HfSc3Pt14Se4 (#156) / ML-DFT-r2SCAN / interband part of Im ε(ω) at a photon energy of 5 eV 8.36
Ni2Mg4O9 (P-1) / ML-DFT-HSE06 / magnetic polarization J 0.010 T
Sr6RuIn2 (#189) / ML-DFT-r2SCAN / imaginary relative permittivity (2nk) at 633 nm 12.3
Ni2InTaS6 (#146) / ML-r2SCAN+U / m_e* along c 1.50 mₑ
Ag2Sc2TiSe6 (P-31m) / ML-DFT-r2SCAN / in-plane (ab) hole effective mass 0.33 mₑ
cubic TaN(100) covered by HfMo2(100), fit 2 / ML-r2SCAN+rVV10 / contact potential difference 0.67 eV
Sc11As3O24 (#1) / ML-DFT-r2SCAN / Debye temperature (Θ_D) 654 K
Pd3PtS8 (#166), temperature: 300 K / ML-r2SCAN+rVV10 / constant-volume heat capacity 1.85 MJ/(m³ K)